Machine-learning estimates, not calculations

[estimated HSE06] wurtzite ZnO, one Li atom in an interstitial position paired with F at an interstitial site at nearest-neighbour distance (remark: shallow levels aren't counted): +1/0 charge-state transition energy above the VBM = 0.15 eV
[ML-HSE06] monoclinic HfO2, interstitial F and the P_Hf substitutional defect on neighbouring sites (remark: shallow levels aren't counted): transition level for +1/0 relative to the VBM = 0.94 eV
[ML-predicted HSE06] c-Si, nearest-neighbor pair of an oxygen atom at an interstitial site and silver in place of one silicon atom (remark: shallow levels aren't counted): E(0/-1) − E_VBM = 0.79 eV
[estimated HSE06] wurtzite AlN, substitutional lutetium on the aluminum sublattice beside boron on the aluminum site (remark: shallow levels aren't counted): energy of the +1/0 transition above the valence band top = 0.84 eV
[estimated HSE06] alpha-GaN, Y on Ga's site next to a vacancy of N (remark: shallow levels aren't counted): +1/0 level relative to the VBM = 2.7 eV
[ML-estimated HSE06] 4H-SiC, Pd on Si's site next to interstitial N (remark: shallow levels aren't counted): transition level above valence band (+1/0) = 0.79 eV
[ML-estimated HSE06] zircon-type HfSiO4, Sr on the Hf site beside Cd in place of one Hf atom (remark: shallow levels aren't counted): -2/-3 ionization level above the VBM = 1.83 eV
[ML-estimated HSE06] beta-Ga2O3 (C2/m), 1NN complex of Ti at a site normally held by Ga with a single O atom replacing Ga (remark: shallow levels aren't counted): thermodynamic charge transition level (+3/+2) from the valence band = 0.57 eV
[ML-predicted HSE06] β-Si3N4, C on the Si site next to Sn at a Si site (remark: shallow levels aren't counted): transition level above valence band (-2/-4) = 4.82 eV
[surrogate HSE06] monoclinic ZrO2, Fe interstitial beside Be in place of one Zr atom (remark: shallow levels aren't counted): (+1/0) level measured from the valence band maximum = 2.25 eV
[ML-predicted HSE06] HfZrO4 (Pc), Al_Hf-V_Hf complex, an ordered alloy (remark: shallow levels aren't counted): position of the -3/-5 level above the VBM = 2.2 eV
[ML-HSE06] α-quartz SiO2, Ca_Si-P_Si complex (remark: shallow levels aren't counted): 0/-1 level, VBM-referenced = 2.32 eV
[ML-estimated HSE06] h-BN (P63/mmc), nitrogen vacancy next to a cobalt atom at an interstitial site (remark: shallow levels aren't counted): transition level above valence band (+2/+1) = 1.06 eV
[estimated HSE06] zinc-blende ZnSe, Ti at a site normally held by Zn in the first coordination shell of I substituting for Se (remark: shallow levels aren't counted): transition level above valence band (+2/+1) = 0.99 eV
[ML-predicted HSE06] diamond, single S atom replacing C directly beside a single Pd atom replacing C (remark: shallow levels aren't counted): ε(0/-1) − E_V = 4.18 eV
[ML-HSE06] theta-Al2O3, complex of W in place of one Al atom and a vacant Al site (remark: shallow levels aren't counted): thermodynamic charge transition level (+1/0) from the valence band = 1.47 eV